ML estimates for possibly hypothetical materials.

Formula; Symmetry; Case; Theory; Remark; Result
TiHfSb2Si4; P4mm, tetragonal; -; ML-r2SCAN; -; daylight transmission at 10 nm thickness 15 %
Sr3Ca9La3HfPt32; P4mm, tetragonal; -; ML-r2SCAN; probably metallic, and in good metals electrons carry most of the heat; κph,min 0.62 W/mK
Ca4NaAgC2; Amm2; -; ML-r2SCAN; -; CIE 1976 lightness 77
Sr5Au6; Cmmm; -; ML-r2SCAN; -; wavelength of the dip in reflectivity 560 nm
KCdIrBr6; P312, trigonal; -; ML-r2SCAN+rVV10 shifted to the HSE06 gap; -; refractive index at a wavelength of 589 nm 2.0
Ce3TaBe2Ni8Pt6; P3m1, trigonal; -; ML-r2SCAN; -; imaginary part of the interband dielectric function at 2 eV 27
film of cubic PtSn2 (111) on hexagonal NbB2 (10-11); -; -; ML-r2SCAN+rVV10; -; shortest interatomic distance across the interface 2.3 angstrom
Pnma NiGe(011) on P21/c ZrO2(111); -; -; ML-r2SCAN+rVV10; -; shortest interatomic distance across the interface 1.9 angstrom
film of orthorhombic PtF4 (100) on monoclinic NbTe2 (20-1); -; -; ML-r2SCAN+rVV10; -; shortest interatomic distance across the interface 2.3 angstrom
GdTaO4; C2/c; at 300 K; ML-r2SCAN; -; Λ_median of heat-carrying phonons 24 nm
V2CSe2; R-3m; -; ML-r2SCAN+rVV10; -; mean ε2 over 800–2500 nm (interband only, no Drude term) 23
InGa3P4; P-43m, cubic; P-on-Ga antisite; ML-r2SCAN with HSE06 band edges; further charges may be stable; E_CBM - E(+/0) 0.9 eV
LiMgInMo3O12; P-1, triclinic; -; ML-r2SCAN; -; total magnetic moment per atom 0.00 μ_B/atom
P5W24; I-43m, cubic; -; ML-r2SCAN; -; optical reflectivity R at 550 nm 57 %
Sr8P5H; I-4, tetragonal; -; ML-r2SCAN+rVV10 shifted to the HSE06 gap; -; direct absorption onset at α = 10 μm⁻¹ 2.6 eV
YLiS2; P-421m; -; ML-r2SCAN; -; unsigned hydrostatic piezo coefficient dh 0.1 pC/N